- Cu7MgPt8O24 (P2/m): ML-HSE06 estimated Eg 2.09 eV
- tetragonal AmAl2BiO6 (P42/ncm, No. 138): ML-r2SCAN bulk modulus B 198 GPa
- P4/mmm TiAlN2(001) [rock salt (100)]/Fm-3m NaCl(110) stack, fit 2: ML-r²SCAN+rVV10 with HSE06 band edges (remark: this method failed a lab check) n-type SBH 0.73 eV
- β-Al1.25In0.5Ga0.25O3–β-(AlxGa1−x)2O3 (x = 0.75) heterointerface on β-Ga2O3(010): an ML model of a dielectric-dependent hybrid+SOC (remark: this method failed a lab check) valence band offset of β-Al1.25In0.5Ga0.25O3 with respect to β-Al1.5Ga0.5O3 -0.02 eV
- Y3Si2SnS3 (P-62m): ML-r2SCAN formation enthalpy -1.42 eV per atom
- NaTl2Cl3 (Immm): ML-r²SCAN+rVV10 estimated Eg 3.03 eV
- Mo13N18 (P-62m): ML-PBEsol bulk modulus B 321 GPa
- orthorhombic Mg2TaBO6 (Pnma, No. 62): ML-r2SCAN hole effective mass mp* 3.7 mₑ
- monoclinic AlBO3 (Cc, No. 9), (021) face: ML-RPBE hydrogen adsorption energy calculated with the RPBE functional 1.12 eV
- Y3Mg9Al12Ga8Cu4 (Pmm2): ML-r2SCAN estimated Eg 0.00 eV
- Sr7PbTa32O88 (P312), (11-22) surface, from the bulk band edges: ML-HSE06 ionization potential 8.01 eV
- crystalline MoHf/a-HfSiO4 stack: ML-r2SCAN (remark: a learned potential made the glass) ideal work of separation with unrelaxed surfaces 2.83 J/m²
- orthorhombic Y2Sc3InTe3 (P212121, No. 19): ML-r²SCAN+rVV10 ħω_p 2.10 eV
- rhombohedral Cd4TeSe3 (R3m, No. 160), tellurium-site fluorine (F_{Te}): ML-DD-RSH-CAM (remark: further charges may be stable) (+1/0) CTL above the VBM 1.28 eV
- InxGa1−xSb (x = 0.5)–Al0.6875Ga0.3125As0.25Sb0.75 heterointerface on AlSb(001): ML-HSE06+SOC (remark: this method failed a lab check) conduction band offset of Al0.6875Ga0.3125As0.25Sb0.75 with respect to In0.5Ga0.5Sb 0.45 eV
- MoO(P2O7) (Pnma): ML-r2SCAN ε(0) 8.1
- monoclinic LiAcUSeO7 (C2/c, No. 15), interstitial oxygen (O_{i}): ML-r²SCAN with HSE06 band edges (remark: further charges may be stable) (+1/0) CTL above the VBM 0.92 eV
- orthorhombic Hf2Be2Al3Ga2Co3 (Fmm2, No. 42): ML-r2SCAN electrical resistivity at 300 K 47 uOhm cm
- SrGa2Se4 (I-4), (100) surface: ML-r²SCAN+rVV10 ionization potential 6.08 eV
- tetragonal Ca3LaSn12 (P4/mmm, No. 123): ML-r2SCAN ħω_p 5.02 eV
- cubic Ni8RhS8 (Fm-3m, No. 225): ML-r2SCAN estimated Eg 0.00 eV
- P21/c Ca3WO6(010) on Aem2 Bi2TeO5(100): ML-r²SCAN+rVV10 with HSE06 band edges valence band offset of Ca3WO6 with respect to Bi2TeO5 -0.99 eV
- I4/mmm Sr4P2O(101) on top of P-3m1 BaMg2As2(10-11): ML-r²SCAN+rVV10 with HSE06 band edges valence band offset of Sr4P2O with respect to BaMg2As2 0.08 eV
- NaSbO3–AgSbO3 heterointerface on LaAlO3(001): an ML model of a dielectric-dependent hybrid+SOC (remark: this method failed a lab check) conduction band offset of AgSbO3 with respect to NaSbO3 -1.22 eV
- R-3c GaF3(10-14) on I-42d ZnSnAs2(100): ML-r²SCAN+rVV10 with HSE06 band edges valence band offset of GaF3 with respect to ZnSnAs2 -6.10 eV
- monoclinic CaSc2O4 (P2/m, No. 10): ML-HSE06 high-frequency dielectric constant 3.71
- amorphous SiO2–HfO2 dielectric stack incorporating a layer of Sn–P–O with cation fractions of 75% Sn and 25% P: ML-r2SCAN (remark: a learned potential made the glass; this method failed a lab check; the HfO2 is largely crystalline) Vt shift -0.159 V
- tetragonal Sr2RhIr3Zn4 (P-4m2, No. 115): ML-r2SCAN bulk modulus B 110 GPa
- orthorhombic PtAg2 (Immm, No. 71): ML-r2SCAN bulk modulus B 152 GPa
- Hf2Ni on InGaAs2(001): ML-r2SCAN interfacial energy -0.14 J/m²
- Fe2Pt9Cu (P4/mmm), Pt and Cu on each other's sites, charge: 0: ML-r2SCAN defect formation energy E_form of a closely spaced antisite pair 0.15 eV
- orthorhombic LiAl7O2N6 (Pmc21, No. 26): ML-r2SCAN shear elastic modulus 107 GPa